# Properties predicted by machine learning for possibly hypothetical materials (not simulated directly)

Task: estimate the ML-r2SCAN meta-GGA result for CuMg(CrO4)2 (P2_1/c, no. 14) (remark: without LO-TO splitting).
Answer: highest optical phonon frequency at Γ 1020 cm⁻¹

Q: What does ML-r2SCAN meta-GGA give for PrIr3Ni2 (P6/mmm, no. 191) (remark: 4f levels left out)?
A: The estimated band-gap energy is 0.00 eV.